# Output of a DFT surrogate for known or invented materials

With ML-r²SCAN+rVV10, we obtain for Bi₂Se₃ monolayer supported on Td-MoTe₂ an energy per unit area to separate the interface into unrelaxed slabs of 0.26 J m⁻².
With ML-DFT (r2SCAN), we obtain for Bi3 Ca2 Gd3 O13 Te1 in C2/m an estimated bandgap energy of 1.71 eV.
With ML-DFT (r2SCAN), we obtain for W-Lu-Zr-O glass (cation ratio W:Lu:Zr = 69:20:11) (remark: a learned potential made the glass) a zero-frequency dielectric constant of 10.8.
Calculations on Al1 In1 Sn2 Sr1 in P2₁/c with ML-DFT (r2SCAN) yield a formation energy from the elements of -0.31 eV atom⁻¹.
Calculations on NbB₂(112̄0)/As₂Se₃(010) with ML-r²SCAN+rVV10 (remark: this method failed a lab check) yield a work of separation (WoS) of 1.56 J m⁻².
With ML-DFT (PBEsol), we obtain for a (111) slab of Al1 W2 in Fd3̄m a surface energy of 2.70 J m⁻².
With ML-r²SCAN with HSE06 band edges, we obtain for ZrGa/AlGaN₂(101̄0) (remark: this method failed a lab check) an Ec − EF at the interface of 1.69 eV.
Calculations on Mo1 Se6 W2 in P6̄m2 with ML-r²SCAN+rVV10 yield a formation energy from the elements of -0.67 eV atom⁻¹.
With ML-r²SCAN with HSE06 band edges, we obtain for Ba/β-Ga₂O₃(001) (remark: this method failed a lab check) an Ec − EF at the interface of -0.17 eV.
Calculations on amorphous Zn47In28Ga25 oxide with ML-r²SCAN+rVV10 (remark: a learned potential made the glass) yield a Young modulus of 100 GPa.
With ML-hybrid DFT (HSE06), we obtain for a Ba substitutional on Rb (BaRb) in rubidium tungstate in C2/m (remark: further charges may be stable) an ε(1+/0) − Ev of 5.27 eV.
With ML-r²SCAN+U, we obtain for Fe3 O4 V1 in Cmmm (at a temperature of 300 K) a lattice thermal conductivity without isotope scattering of 12.7 W m⁻¹ K⁻¹.
With ML-r²SCAN+rVV10, we obtain for C₁₂H₈O₁₀Sb₂Ir₂ in P1̄ a hole effective mass of 6.2 m0.
With ML-hybrid DFT (HSE06), we obtain for Cl12 Fe3 Mo1 Sr4 in P4/mmm an estimated bandgap energy of 1.89 eV.
Calculations on a (210) slab of Ir3 Si1 in I4/m with ML-RPBE yield a hydrogen adsorption energy calculated with the RPBE functional of -0.46 eV.
With an ML model of a dielectric-dependent hybrid with spin–orbit coupling, we obtain for LaAl₀.₇₅Sc₀.₂₅O₃/KTaO₃ (substrate: NdGaO₃(001)) (remark: this method failed a lab check) a conduction band lineup (KTaO₃ measured from LaAl₀.₇₅Sc₀.₂₅O₃) of -2.43 eV.